Surrogate-model predictions

Compound & Symmetry & System & Theory & Result \\
\hline
4H-SiC & P63mc & Ga on Si's site next to interstitial vanadium (V, which isn't a vacancy) & ML-estimated HSE06 hybrid DFT & binding energy for (Ga_Si–vanadium_i)• from Ga_Si′ + vanadium_i•• (> 0 is attractive) 1.36 eV \\
monoclinic HfO2 & P21/c & one La atom in place of a host Hf atom paired with a single Re atom replacing Hf at nearest-neighbour distance & ML-estimated HSE06 & fixed-charge binding energy (q = -1) 0.21 eV \\
θ-Al2O3 & - & interstitial Cl atom paired with S at a site normally held by O at nearest-neighbour distance & surrogate HSE06 & binding energy associated with S_O(0) + Cl_i(-1) → S_O–Cl_i(-1) 0.47 eV \\
wurtzite GaN & P63mc & S on N's site next to interstitial Li & ML-estimated HSE06 & neutral-state association energy -0.42 eV \\